CuGaTeSe (Cc) by ML-r2SCAN → characteristic Debye temperature Θ 263 K
Zr4GaSbO2 (No. 187) by ML-r2SCAN → characteristic Debye temperature Θ 390 K
ZnRh2Se4 (No. 12) by ML-r2SCAN → characteristic Debye temperature Θ 249 K
YHfAl11 (No. 12) by ML-r2SCAN → characteristic Debye temperature Θ 413 K
CaY2Si2 (Cmmm) by ML-r2SCAN → characteristic Debye temperature Θ 396 K
C12H12CaN2Te8 (No. 14) by ML-r²SCAN+rVV10 → characteristic Debye temperature Θ 182 K
Cd2GeP4 (No. 62) by ML-r2SCAN → characteristic Debye temperature Θ 302 K
Lu2FeCu3Ge5 (No. 191) by ML-r2SCAN → characteristic Debye temperature Θ 299 K
NdMgGa2O6 (C2/c) by ML-r2SCAN → characteristic Debye temperature Θ 427 K
Cu2Co5(AsO4)6 (No. 2) by ML-r²SCAN+U → characteristic Debye temperature Θ 465 K
ErPdIr (P-6m2) by ML-r2SCAN → characteristic Debye temperature Θ 245 K
TaNb2Te4S2 (No. 160) by ML-r²SCAN+rVV10 → characteristic Debye temperature Θ 206 K
La2Sc3Zn6PtAu4 (Imm2) by ML-r2SCAN → characteristic Debye temperature Θ 214 K
CaY3Sc4Zn24 (No. 8) by ML-r2SCAN → characteristic Debye temperature Θ 357 K
CeHfBO5 (No. 144) by ML-r²SCAN+U → characteristic Debye temperature Θ 484 K
Y2MgGe2 (No. 127) by ML-r2SCAN → characteristic Debye temperature Θ 403 K
W5Sb4 (No. 87) by ML-r2SCAN → characteristic Debye temperature Θ 264 K
Sc2YIr4As3 (No. 115) by ML-r2SCAN → characteristic Debye temperature Θ 283 K
Hf2CoAl3 (No. 166) by ML-r2SCAN → characteristic Debye temperature Θ 456 K
Ca3As4 (No. 43) by ML-r²SCAN+rVV10 → characteristic Debye temperature Θ 309 K
Ho3AlB7 (No. 12) by ML-r2SCAN → characteristic Debye temperature Θ 611 K
Y2Rh5AlB2 (No. 127) by ML-r2SCAN → characteristic Debye temperature Θ 440 K
Hf3Au2Al4 (C2/m) by ML-r2SCAN → characteristic Debye temperature Θ 331 K
Sc8Ga16Fe3CoRu3 (No. 1) by ML-r2SCAN → characteristic Debye temperature Θ 391 K
ZnMnTiS4 (No. 91) by ML-r²SCAN+U → characteristic Debye temperature Θ 361 K
Ge3Ga5 (No. 47) by ML-r2SCAN → characteristic Debye temperature Θ 286 K
Ag2Fe7 (No. 162) by ML-r2SCAN → characteristic Debye temperature Θ 326 K
Zr6Ti4Be3N8 (No. 160) by ML-r2SCAN → characteristic Debye temperature Θ 734 K
KV(SO4)2 (No. 148) by ML-r²SCAN+U → characteristic Debye temperature Θ 417 K
Hf3Sc5Be3Ge2C (No. 227) by ML-r2SCAN → characteristic Debye temperature Θ 438 K
TaNi9Sn2 (No. 123) by ML-r2SCAN → characteristic Debye temperature Θ 430 K
Sr2TaGe (No. 225) by ML-r2SCAN → characteristic Debye temperature Θ 216 K